Rough figures, taken from calculations and perturbed at random.

Entry for B on C's site next to Ge on Si's site in 4H-SiC (P63mc): approximate hybrid DFT (HSE06) binding energy (positive if they attract) (B_C(-1) + Ge_Si(0) → B_C–Ge_Si(-1)) = -0.2 eV.
As for the complex formed by a Ti-for-In substitution and an In vacancy in bixbyite indium oxide (remark: the host may rearrange around Ti_In–v_In(+2); v_In(+2) can rearrange into a lower defect; the host may rearrange around v_In(+2)), the binding energy (positive if they attract) (Fermi level at the host's own trapped hole's level) with approximate hybrid DFT (HSE06) comes out at -0.2 eV.
Estimated binding energy (positive if they attract) (C_O(-1) + F_O(+1) → C_O–F_O(0)) for the complex formed by a C-for-O substitution and a F-for-O substitution in α-quartz silica (#154) (remark: C_O–F_O(0) has rearranged away from the named sites) (approximate PBE0): about 4.3 eV.
If approximate hybrid DFT (HSE06) is used for the complex formed by a C-for-O substitution and a Si-for-Zr substitution in monoclinic zirconia, the resulting binding energy (positive if they attract) (C_O(+3) + Si_Zr(0) → C_O–Si_Zr(+3)) is 2.9 eV.
In the case of the complex formed by a Si antisite on the C site and the F interstitial in 4H-silicon carbide, the binding energy (positive if they attract) (Fermi level at the valence band's top) from approximate hybrid DFT (HSE06) is 2.34 eV.
With exchange and correlation described by approximate hybrid DFT (HSE06), the binding energy (positive if they attract) (As_Ga(0) + Sn_Ga(+1) → As_Ga–Sn_Ga(+1)) for the complex formed by an As antisite on the Ga site and a Sn-for-Ga substitution in gallium arsenide (GaAs) is about -0.08 eV.
At the approximate PBE0 level, the binding energy (positive if they attract) (C_O(-2) + Ge_Si(0) → C_O–Ge_Si(-2)) for the complex formed by a C-for-O substitution and a Ge-for-Si substitution in alpha-quartz silica (remark: C_O–Ge_Si can rearrange into a lower defect) is 0.4 eV.
